formula & method & Wad (unrelaxed) [J m⁻²] \\
\hline
single-layer MoS2/graphite interface & ML-r2SCAN+rVV10 & 0.34 \\